| Crystal | Symmetry | System | Theory | Remark | Result |
|---|---|---|---|---|---|
| Ti<sub>3</sub>Mn<sub>7</sub>Ga<sub>5</sub>Pd<sub>6</sub>Ru<sub>3</sub> | C2/m, No. 12 | - | ML-r2SCAN | - | formation energy -0.5 eV per atom |
| Ba<sub>3</sub>Mg<sub>31</sub>Zn<sub>2</sub>O<sub>36</sub> | Cmcm, No. 63 | Mg diffusion via vacancies, ion charge: 2, path: the easiest | ML-r2SCAN on a learned potential's paths | - | migration barrier 1.9 eV |
| Ag<sub>4</sub>Ge<sub>5</sub>Sn | P4/mmm, No. 123 | - | ML-r2SCAN | - | plasma frequency 7.2 eV |
| ML HfS<sub>2</sub> on a ZrN(100) electrode | - | - | ML-r2SCAN+rVV10 with HSE06 band edges | this method failed a lab check | electron barrier 0.2 eV |